Estimated by a model fitted to DFT

| compound | symmetry | case | theory | result |
|---|---|---|---|---|
| ZnSe | - | La(i) with charge +3, zinc-blende | surrogate r2SCAN | kinetic barrier to long-range diffusion 1.25 eV |
| SiC | F-43m | -3 state of Mg on the Si site paired with a Si vacancy, 3C | surrogate HSE06 | hopping barrier for long-range diffusion 3.88 eV |
| zinc-blende ZnTe | - | interstitially diffusing Ta, q = +1 | ML-HSE06 | migration energy 1.3 eV |
| AlAs | F-43m | Au atom at an interstitial site with charge -1, zinc-blende | ML-predicted r2SCAN | migration enthalpy 0.69 eV |
| ZnS | F-43m | Ta on interstitial sites, q = +4, zinc-blende | ML-predicted r2SCAN | migration barrier 1.5 eV |
| ZrO2 | - | Fe in interstitial configuration [+1], monoclinic | surrogate r2SCAN | migration barrier 2.72 eV |
| WS2 | - | interstitial Ga atom with charge +1, bulk 2H | ML-predicted r2SCAN | diffusion barrier 1.34 eV |
| polar orthorhombic HfO2 | - | Ni in interstitial configuration in the +1 charge state | surrogate r2SCAN | migration barrier 1.69 eV |